Estimated by a model fitted to DFT

film of cubic Ni<sub>3</sub>Ge(111) on cubic TiW(111) [bcc (111)] / estimated r2SCAN+rVV10 / work of separation W<sub>sep</sub> 4.4 J/m²